Machine-learning estimates, not calculations

{"compound": "β-Si3N4", "system": "C_Si-C_Si complex", "method": "ML-HSE06", "binding energy with pair and constituents neutral [eV]": 0.48}
{"compound": "InGaZnO4", "space_group": "P2/m", "system": "potassium substituting for indium next to an yttrium atom occupying an indium site, an ordered alloy", "method": "surrogate HSE06", "binding energy of the pair in charge state -2 [eV]": 0.03}
{"compound": "bulk 2H-MoS2", "system": "K substituting for Mo with a single Cr interstitial as its nearest neighbour", "method": "ML-estimated HSE06", "pair binding energy (K_Mo(-2) + Cr_i(+1) → K_Mo–Cr_i(-1)) [eV]": 2.44}
{"compound": "m-HfO2", "system": "complex of boron on the hafnium site and a Ti_Hf substitution", "method": "ML-predicted HSE06", "charge-conserving binding energy for B_Hf(-1) + Ti_Hf(0) → B_Hf–Ti_Hf(-1) [eV]": 0.34}
{"compound": "cubic BAs", "system": "interstitial Li next to interstitial Ni", "method": "estimated HSE06", "defect-pair binding energy for Li_i(+1) + Ni_i(0) → Li_i–Ni_i(+1) [eV]": 0.14}
{"compound": "zinc-blende InP", "system": "Ti on In's site next to interstitial Li", "method": "ML-estimated HSE06", "defect-pair binding energy for Ti_In(0) + Li_i(+1) → Ti_In–Li_i(+1) [eV]": 0.04}
{"compound": "β-Ga2O3", "system": "single Ni interstitial with substitutional Ca on the Ga site as its nearest neighbour", "method": "ML-estimated HSE06", "binding energy of the +1 complex [eV]": 1.1}
{"compound": "α-quartz SiO2", "system": "Hf at a site normally held by Si immediately neighbouring Li occupying one Si site", "method": "surrogate HSE06", "binding energy with the Fermi level at the valence band's top [eV]": 1.67}
{"compound": "3C-SiC", "space_group": "F-43m", "system": "complex of tellurium substituting for silicon and an oxygen atom at an interstitial site", "method": "ML-HSE06", "E_B (neutral) [eV]": 0.12}
{"compound": "α-Al2O3", "space_group": "R-3c", "system": "Ca on Al's site next to F on O's site", "method": "ML-estimated HSE06", "E_B (neutral) [eV]": 8.02}
{"compound": "bixbyite Sc2O3", "system": "F in place of one O atom paired with substitutional N on the O sublattice", "method": "ML-HSE06", "association energy for F_O(+1) + N_O(+4) → F_O–N_O(+5) [eV]": -0.92}
{"compound": "Hf0.5Zr0.5O2 in hafnia's polar orthorhombic form, with Hf and Zr in alternate (001) planes", "system": "Ta on Hf's site next to Ti on Hf's site", "method": "ML-estimated HSE06", "binding energy (positive if they attract) (Ta_Hf(-3) + Ti_Hf(-1) → Ta_Hf–Ti_Hf(-4)) [eV]": -0.18}
{"compound": "wurtzite GaN", "system": "Br on N's site next to interstitial Li", "method": "ML-predicted HSE06", "complex binding energy, Br_N(+2) + Li_i(+1) → Br_N–Li_i(+3) [eV]": -0.78}
{"compound": "wurtzite AlN", "system": "extra, interstitial N atom beside C substituting for N", "method": "ML-estimated HSE06", "pair binding energy for a Fermi level at the valence band's top [eV]": 2.25}
{"compound": "monoclinic ZrO2", "system": "Cl_O-P_O pair", "method": "surrogate HSE06", "binding energy for E_F pinned at mid-gap [eV]": 0.51}
{"compound": "zinc-blende GaP", "system": "Mg on the Ga sublattice immediately neighbouring C substituting for P", "method": "ML-predicted HSE06", "binding energy (positive if they attract) (Fermi level at the conduction band's bottom) [eV]": -0.36}
{"compound": "zircon-type HfSiO4", "system": "arsenic on the silicon site paired with yttrium on the hafnium site", "method": "estimated HSE06", "association energy for As_Si(-3) + Y_Hf(-1) → As_Si–Y_Hf(-4) [eV]": -0.81}
{"compound": "zinc-blende SiGe", "system": "nearest-neighbor pair of palladium substituting for germanium and a N_Si substitution, an ordered alloy", "method": "ML-predicted HSE06", "binding energy (positive if they attract) (N_Si(+1) + Pd_Ge(0) → N_Si–Pd_Ge(+1)) [eV]": 0.93}
{"compound": "C", "space_group": "Fd-3m", "system": "Sb_C-Sn_C pair", "method": "ML-estimated HSE06", "charge-conserving binding energy for Sb_C(+1) + Sn_C(0) + 2 e⁻ → Sb_C–Sn_C(-1) [eV]": -3.05}
{"compound": "litharge-type SnO", "system": "nearest-neighbor pair of S replacing an O atom and Be in place of one Sn atom", "method": "ML-estimated HSE06", "neutral complex dissociation energy [eV]": 0.51}
{"compound": "wurtzite ZnO", "system": "1NN complex of one Zr atom in place of a host Zn atom with F at an interstitial site", "method": "ML-predicted HSE06", "binding energy (positive if they attract) (Fermi level at mid-gap) [eV]": 1.27}
{"compound": "wurtzite BeO", "system": "vacancy on the O sublattice and the C_O substitutional defect side by side", "method": "ML-estimated HSE06", "association energy for C_O(0) + v_O(0) → C_O–v_O(0) [eV]": 2.89}
{"compound": "In0.5Ga0.5As, with In and Ga in alternate (001) planes (the real alloy is mostly random)", "system": "one Ge atom in place of a host Ga atom next to one Ni atom in place of a host In atom", "method": "estimated HSE06", "neutral-state association energy [eV]": 0.74}
{"compound": "silicon", "system": "Au_Si-Ni_i complex", "method": "estimated HSE06", "binding energy (positive if they attract) (Au_Si(+1) + Ni_i(0) → Au_Si–Ni_i(+1)) [eV]": 0.64}
{"compound": "diamond-cubic Ge", "space_group": "Fd-3m", "system": "nearest-neighbour configuration of B occupying one Ge site and an extra Na atom between lattice sites", "method": "ML-estimated HSE06", "binding energy with pair and constituents neutral [eV]": 1.01}
{"compound": "fluorite CaF2", "system": "phosphorus replacing a fluorine atom beside arsenic in place of one fluorine atom", "method": "ML-HSE06", "binding energy (positive if they attract) (As_F(+1) + P_F(+2) → As_F–P_F(+3)) [eV]": 4.08}
{"compound": "zinc-blende ZnS", "space_group": "F-43m", "system": "Na on Zn's site next to Ti on Zn's site", "method": "estimated HSE06", "Fermi-level-dependent binding energy at the conduction band's bottom [eV]": 0.06}
{"compound": "alpha-quartz GeO2", "system": "niobium at a germanium site paired with a copper atom at an interstitial site", "method": "ML-estimated HSE06", "binding energy, neutral complex from neutral partners [eV]": 2.2}
{"compound": "hexagonal La2O3", "system": "H interstitial in the first coordination shell of In on the La sublattice", "method": "ML-HSE06", "neutral-state association energy [eV]": 0.6}
{"compound": "2H-WSe2", "system": "molybdenum at a tungsten site paired with silicon in place of one tungsten atom", "method": "estimated HSE06", "binding energy for all-neutral constituents [eV]": -0.15}
{"compound": "2H-WS2", "system": "Ti on W's site next to interstitial K", "method": "ML-HSE06", "binding energy for all-neutral constituents [eV]": 1.96}
{"compound": "zinc-blende CdTe", "space_group": "F-43m", "system": "complex of a H_i interstitial and an extra, interstitial O atom", "method": "ML-predicted HSE06", "pair binding energy at total charge -1 [eV]": 0.23}